Approximate values from a learned model (not calculations)

* Bi₂FeO₅ in Pnnm: ML-HSE06, on the structure from r2SCAN+U high-frequency dielectric constant ε_∞ 6.26
* LiSr₂Mg₂GaN₄ in P2₁/m: ML-DFT-r2SCAN electronic dielectric permittivity ε_el (r2SCAN meta-GGA) 5.38
* SrTe2O5 in P21/c: ML-DFT-HSE06 high-frequency dielectric constant ε_∞ 3.49
* dimagnesium stannide (Mg₂Sn) in Fm-3m: ML-DFT-r2SCAN high-frequency dielectric constant ε_∞ 15.9
* calcium carbonate (CaCO₃) in P-1: ML-DFT-r2SCAN electronic dielectric permittivity ε_el (r2SCAN meta-GGA) 2.70
* BaY₂Si₂S₈ in Cc: ML-DFT-r2SCAN electronic dielectric permittivity ε_el (r2SCAN meta-GGA) 5.01
* silver monobromide (AgBr) in P3₂21: ML-DFT-r2SCAN electronic dielectric permittivity ε_el (r2SCAN meta-GGA) 5.05
* GaAl₂BO₆ in Pnma: ML-DFT-r2SCAN high-frequency dielectric constant ε_∞ 3.27
* HgMg₂Te₃ in Cc: ML-DFT-r2SCAN high-frequency dielectric constant ε_∞ 6.62
* Li₄Ba₂SrP₄ in P-1: ML-DFT-r2SCAN electronic dielectric permittivity ε_el (r2SCAN meta-GGA) 7.52
* Ca(OH)₂·H₂O in P1: ML-DFT-r2SCAN electronic dielectric permittivity ε_el (r2SCAN meta-GGA) 2.49
* Sr₂MgP₂ in Cmc2₁: ML-DFT-HSE06 high-frequency dielectric constant ε_∞ 6.71